About these data: all values are estimated by a machine-learned model of the named method and are neither calculated nor measured. Some random noise has been added.

Density functional theory with estimated HSE06 puts the interstitial trapping energy (energy before capture minus energy after, neutral charge states throughout) for Zr at an interstitial site trapped by a monovacancy with four B substituted in its first shell in Si at 4.67 eV.
We report the estimated HSE06 defect-pair binding energy for substitutional O on the Ge site paired with one Se atom in place of a host Ge atom at nearest-neighbour distance in SiGe (F-43m) (remark: all defects neutral) as 1.7 eV.
[estimated HSE06] The pair dissociation energy (energy needed to split the neutral pair into isolated neutral defects) for the Pt-on-Si substitution paired with the F interstitial at nearest-neighbour distance in SiO2 (P3221) is 3.12 eV.
Using estimated HSE06, we find that the total cluster binding energy for the dopant-decorated vacancy AsInV in silicon (remark: all defects neutral) is about 3.8 eV.
For one S atom in place of a host Si atom at an interface site in the Ba/SiGe(110) stack (remark: an idealized interface), the bulk-to-interface segregation energy at the estimated r2SCAN level of theory is -3.5 eV.
For a system consisting of Pt at an interstitial site placed at the Sr (fcc)-on-Si(110) interface (remark: an idealized interface), the estimated r2SCAN segregation energy (energy change on moving the dopant from inside the semiconductor to its most stable interface site) is -2.75 eV.
In this work, the energy of segregation (dopant at the optimal interface site minus dopant in the semiconductor) for Bi on a host lattice site placed at the Ca (fcc)-on-Si(001) interface (remark: an idealized interface) at the estimated r2SCAN level is -2.85 eV.
The value we adopt for the estimated HSE06 defect-pair binding energy (all species neutral, positive for attraction) of the nearest-neighbour pair of F occupying one O site and a single Sb atom replacing Ge in GeO2 (P3121) is about 1.2 eV.
Within the estimated r2SCAN+rVV10 approximation, the relaxed separation work (lower of the values for leaving the impurity on the film or on the substrate) for a film of Ru(0001) on Si-ended La2SiO5(010) (X1 oxyorthosilicate structure) with 1.6e14 O atoms per square centimetre at the interface (remark: this method failed a lab check: a work of adhesion's change between two substrates) takes the value 1.4 J/m2.
Entry for Bi(0001) bonded to YVO4(100) (zircon structure) with 12.7 atoms of Al per square nanometre in between (remark: not checked against measurements): estimated r2SCAN work of separation (relaxed, with the impurity staying on whichever surface gives the lower energy) = 0.68 J/m2.
For TiSi-ended Ti5Si3(0001) (Mn5Si3 structure) covered first with Cl at a dose of 9.1e14 cm^-2 and then with TiN(001) (remark: this method has passed no lab check, and failed one on pairs that react), we find the estimated r2SCAN+rVV10 relaxed work of separation to be 1.3 J/m².
The estimated HSE06 prediction for the neutral-interstitial binding energy of interstitial Pt attached to a vacancy with two Sn on neighbouring lattice sites in germanium is 3.3 eV.
With the estimated HSE06 functional, the pair binding energy for substitutional Mo on the B site and interstitial Ti side by side in BAs (F-43m) (remark: all defects neutral) works out to 2.5 eV.
With estimated r2SCAN, the interfacial work of separation (both surfaces relaxed, impurity retained by the one that binds it more strongly) for Cu3Au(111)/Al-ended 211 MAX-type Ti2AlN(0001) with N at 0.62 monolayer coverage between film and substrate (remark: not checked against measurements) is 0.8 J/m².
